Calculated results with some random noise added

When C on O's site next to interstitial Cu in monoclinic HfO2 in P21/c is calculated with approximate HSE (remark: the host may rearrange around C_O–Cu_i(+4); a level of C_O–Cu_i may be missing), the transition level above valence band (+4/0) is 3.37 eV.